Machine-learning estimates, not calculations

Compound & System & Theory & Remark & Result \\
\hline
monoclinic HfO2 & Sc_Hf-Cr_i pair & ML-HSE06 & shallow levels aren't counted & energy of the -1/-2 transition above the valence band top 5.14 eV \\
Hf0.5Zr0.5O2 in hafnia's polar orthorhombic form, with Hf and Zr in alternate (001) planes & nearest-neighbor pair of Y at a Zr site and a N atom occupying an O site & surrogate HSE06 & shallow levels aren't counted & ε(+3/+2) referenced to the valence band edge 1.31 eV \\
4H-SiC & nearest-neighbour configuration of C on the Si sublattice and Ag at a site normally held by C & ML-estimated HSE06 & shallow levels aren't counted & 0/-1 thermodynamic level (from VBM) 1.61 eV \\